Estimates for ideal, clean interfaces

Compound & Functional & Work of separation [J/m²] \\
\hline
Ti3Al(10-10) (P63/mmc) grown on Na(110) (Im-3m) & ML-predicted r2SCAN+rVV10 & 1.2 \\
Fm-3m Pd(100) on Cmcm YGe3(010) & ML-predicted r2SCAN+rVV10 & 4.8 \\
TlBiS2(0001) (R-3m) grown on Sr2PdO3(001) (Immm) & ML-predicted r2SCAN+rVV10 & 0.3 \\
Yb3Si5(10-11) (P-62m) grown on Ni(100) (Fm-3m) & ML-predicted r2SCAN+rVV10 & 3.8 \\